* AlAs$_{0.25}$P$_{0.75}$/Al$_{0.4375}$Ga$_{0.5625}$As$_{0.5625}$P$_{0.4375}$ interface (substrate: GaAs$_{0.0625}$P$_{0.9375}$(001)): ML-HSE06+SOC predicted second layer's gap 1.78 eV
* In$_{0.75}$Ga$_{0.25}$As$_{0.6875}$P$_{0.3125}$/InAs interface (substrate: GaSb(001)): ML-HSE06+SOC predicted second layer's gap 0.259 eV
* Al$_{0.1875}$Ga$_{0.8125}$N/In$_{0.0625}$Al$_{0.1875}$Ga$_{0.75}$N interface (substrate: GaN(0001)): ML-HSE06+SOC predicted second layer's gap 3.33 eV
* InN/ZnO on GaN(0001): ML-HSE06+SOC predicted second layer's gap 2.51 eV
* AlAs/In$_{0.125}$Al$_{0.875}$As interface (substrate: GaAs(110)): ML-HSE06+SOC predicted second layer's gap 1.81 eV
* In0.9375Ga0.0625As0.9375Sb0.0625/Al0.625Ga0.375Sb on InAs(001): ML-HSE06+SOC predicted second layer's gap 1.27 eV
* Al$_{0.75}$Ga$_{0.25}$P/GaAs$_{0.875}$P$_{0.125}$ interface (substrate: GaP(001)): ML-HSE06+SOC predicted second layer's gap 1.52 eV
* GaAs/Zn$_{0.625}$Mg$_{0.375}$Se interface (substrate: GaAs(001)): ML-HSE06+SOC predicted second layer's gap 2.64 eV
* Zn0.1875Cd0.8125S/GaAs0.0625Sb0.9375 on Al0.25Ga0.75As(001): ML-HSE06+SOC predicted second layer's gap 0.562 eV
* Si0.25Ge0.625Sn0.125/Si0.40625Ge0.53125Sn0.0625 on Si0.1875Ge0.8125(001): ML-HSE06+SOC predicted second layer's gap 0.84 eV
* In$_{0.1875}$Ga$_{0.8125}$As$_{0.9375}$P$_{0.0625}$/In$_{0.5}$Al$_{0.25}$Ga$_{0.25}$As interface (substrate: InP(001)): ML-HSE06+SOC predicted second layer's gap 1.01 eV
* In0.4375Ga0.5625As0.625P0.375/In0.375Al0.625P on GaAs(001): ML-HSE06+SOC predicted second layer's gap 2.13 eV
* Al0.8125Ga0.1875As0.1875Sb0.8125/Al0.4375Ga0.5625Sb on InP0.5Sb0.5(110): ML-HSE06+SOC predicted second layer's gap 0.96 eV
* Al$_{0.6875}$Ga$_{0.3125}$P/Hg$_{0.1875}$Mg$_{0.8125}$S$_{0.75}$Se$_{0.25}$ interface (substrate: GaAs(110)): ML-HSE06+SOC predicted second layer's gap 2.83 eV
* Al0.4375In0.5625Sb/Hg0.6875Zn0.3125S on GaSb(001): ML-HSE06+SOC predicted second layer's gap 0.528 eV
* Zn$_{0.4375}$Cd$_{0.5625}$Se/Cd$_{0.4375}$Mg$_{0.5625}$Se$_{0.75}$Te$_{0.25}$ interface (substrate: ZnTe(001)): ML-HSE06+SOC predicted second layer's gap 2.10 eV
* InP0.5625Sb0.4375/In0.0625Al0.25Ga0.6875Sb on GaSb(110): ML-HSE06+SOC predicted second layer's gap 0.87 eV
* Hg0.5625Zn0.4375S0.9375Te0.0625/Si on Ge(001): ML-HSE06+SOC predicted second layer's gap 0.580 eV
* AlAs$_{0.875}$P$_{0.125}$/AlP$_{0.625}$Sb$_{0.375}$ interface (substrate: AlAs$_{0.8125}$Sb$_{0.1875}$(001)): ML-HSE06+SOC predicted second layer's gap 1.39 eV
* In0.625Al0.375Sb/In0.875Ga0.125Sb on GaP(110): ML-HSE06+SOC predicted second layer's gap 0.077 eV
* GaP$_{0.1875}$Sb$_{0.8125}$/GaAs$_{0.5}$Sb$_{0.5}$ interface (substrate: Zn$_{0.625}$Cd$_{0.375}$Se(001)): ML-HSE06+SOC predicted second layer's gap 0.78 eV
* In$_{0.4375}$Ga$_{0.5625}$Sb/In$_{0.0625}$Al$_{0.4375}$Ga$_{0.5}$Sb interface (substrate: Al$_{0.8125}$Ga$_{0.1875}$Sb(001)): ML-HSE06+SOC predicted second layer's gap 1.08 eV
* Hg$_{0.5625}$Mg$_{0.4375}$Te/MgS$_{0.1875}$Se$_{0.8125}$ interface (substrate: Cd$_{0.125}$Mg$_{0.875}$Te(001)): ML-HSE06+SOC predicted second layer's gap 2.29 eV
* Si$_{0.15625}$Ge$_{0.84375}$/Si$_{0.9375}$Ge$_{0.0625}$ interface (substrate: Si(110)): ML-HSE06+SOC predicted second layer's gap 1.06 eV